La5Ge3 (C2/c), (110) surface / ML-DFT-r2SCAN / electron work function 2.6 eV